Values estimated by a neural network (not first-principles results).

[ML-HSE06+SOC] interface of InAs1−xSbx (x = 0.25) with In0.8125Al0.1875As0.875P0.125, pseudomorphic on Zn0.03Cd0.97S(001) (remark: this method failed a lab check): conduction-band edge of In0.8125Al0.1875As0.875P0.125 above that of InAs0.75Sb0.25 = 0.24 eV
[ML-r2SCAN+rVV10] K2NpCu3PSe7 (P21): valence-band hole effective mass = 3.20 m₀
[ML-HSE06+SOC] interface of Si with ZnSe1−xTex (x = 0.125), pseudomorphic on GaAs(110) (remark: this method failed a lab check): conduction-band edge of ZnSe0.875Te0.125 above that of Si = 0.37 eV
[an ML model of a dielectric-dependent hybrid+SOC] interface of PbZrO3 with BaZrxSn1−xO3 (x = 0.5), pseudomorphic on LaAlO3(001) (remark: this method failed a lab check): conduction-band edge of BaZr0.5Sn0.5O3 above that of PbZrO3 = 2.02 eV
[ML-r2SCAN+rVV10] trigonal Sc2MoO6 (#150), (10-11) face: surface energy per unit area = 1.19 J m⁻²
[ML-r2SCAN] hexagonal NiAuP (#189): resistivity ρ at 300 K = 35.8 micro-ohm cm
[ML-r2SCAN] orthorhombic Mg3Zn2In (#65): compression modulus = 52 GPa
[ML-r2SCAN+rVV10 with HSE06 band edges] Fm-3m LiH(100) on F-43m SiC(100): valence-band edge of LiH above that of SiC = -0.89 eV
[ML-r2SCAN+U] monoclinic Pt2As2O7 (#8): predicted band gap = 1.12 eV
[ML-r2SCAN+rVV10] monoclinic Ba3Rh4Ta7 (#12), (001) face: WF = 2.39 eV
[an ML model of a dielectric-dependent hybrid+SOC] LaScO3/La0.5Y0.5ScO3 on NdScO3(001) (remark: this method failed a lab check): conduction-band edge of La0.5Y0.5ScO3 above that of LaScO3 = 0.06 eV
[ML-r2SCAN with HSE06's shift] non-crystalline silicon boron hafnium oxide (Si0.67B0.29Hf0.04O1.855) (remark: a learned potential made the glass; this method failed a lab check): predicted band gap energy by the Tauc method = 7.25 eV
[ML-r2SCAN] hexagonal ScMgCCl (#186): shear elastic modulus = 46.5 GPa
[ML-r2SCAN] FeReP4 (Cmmm), (131) surface: WF = 5.01 eV
[ML-r2SCAN+rVV10 with HSE06 band edges] fcc Ag(100)/rhombohedral InGaZnO4(11-20) stack (remark: this method failed a lab check): Φ_Bn = 0.42 eV
[ML-r2SCAN+rVV10] amorphous Si66B20Al14 oxynitride with 67% N (remark: a learned potential made the glass): E-modulus = 183 GPa
[ML-HSE06] Mg3Ga2As4 (C2/c): heat of formation = -0.50 eV atom⁻¹
[ML-r2SCAN] non-crystalline tantalum titanium phosphorus oxide (Ta0.75Ti0.17P0.08O2.415) (remark: a learned potential made the glass): static dielectric constant = 18.4
[ML-r2SCAN+rVV10] amorphous Ni47Hf32B21 oxynitride with 18% N (remark: a learned potential made the glass): ρ = 6.85 g/cm³
[ML-r2SCAN+D3] non-crystalline Se-Te-Ge-Sb (32 at.% Te, 13 at.% Ge and 11 at.% Sb, balance Se) (remark: a learned potential made the glass): predicted band gap excluding tail states = 1.26 eV
[ML-r2SCAN] triclinic MgCu2GeSe2S2 (#2): heat of formation = -0.63 eV atom⁻¹
[ML-r2SCAN] tetragonal BNiAu2 (#123): predicted band gap = 0.00 eV
[ML-r2SCAN+rVV10] GaTi4Si2AsO16 (Pmma): shear elastic modulus = 116 GPa
[ML-r2SCAN+rVV10] MgCl2 homobilayer (parent space group 164) (remark: this method failed a lab check): separation energy per unit area = 0.168 J m⁻²
[ML-r2SCAN+rVV10] hexagonal TaRhGa (#189): compression modulus = 226 GPa
[ML-r2SCAN+rVV10] film of Mo(110) on corundum-type In2O3(0001) (remark: this method failed a lab check): interface separation energy = 1.95 J m⁻²
[ML-HSE06] cubic ordered NaBr0.75Cl0.25 (#221): predicted band gap = 5.68 eV
[ML-r2SCAN] tetragonal CaHgZn2S4 (#121): shear elastic modulus = 14.2 GPa
[ML-r2SCAN] BaMgSc2Ge2N6 (P21/c): heat of formation = -1.09 eV atom⁻¹
[ML-r2SCAN] PdIn (Pm-3m), In and Pd on each other's sites, charge: 0: defect formation energy E_form of a closely spaced antisite pair = 1.56 eV
[ML-r2SCAN with HSE06's shift] non-crystalline aluminum lanthanum titanium oxide (Al0.61La0.3Ti0.09O1.545) (remark: a learned potential made the glass; this method failed a lab check): predicted band gap energy by the Tauc method = 4.71 eV
[ML-r2SCAN] cubic Ba2P7I (#198), (100) face: ionization energy = 4.84 eV